film of Tl(0001) on Y₂O₃(110)
functional: ML-r2SCAN+rVV10
remark: this method failed a lab check
work of separation: 0.67 J/m²